| formula | symmetry | case | method | remark | result |
|---|---|---|---|---|---|
| a-Al–Si–Hf–O–N (23.1 at.% Al, 11.3 at.% Si, 7.6 at.% Hf, 29 at.% O and 29 at.% N) | - | - | ML-r²SCAN+rVV10 | a learned potential made the glass | gravimetric density 4.58 g/cm^3 |
| CsCdBr3 | P63/mmc | Se on Br's site | ML-r²SCAN+rVV10 with HSE06 band edges | further charges may be stable | (0/1-) level relative to the valence band maximum 1.72 eV |
| Ac₃Mn₅In₂Rh₅O₅ | C2/m | - | ML-DFT-PBEsol | - | estimated band-gap energy 0.00 eV |
| ZrTa3O9 | P21 | - | ML-r²SCAN+U | - | estimated band-gap energy 0.41 eV |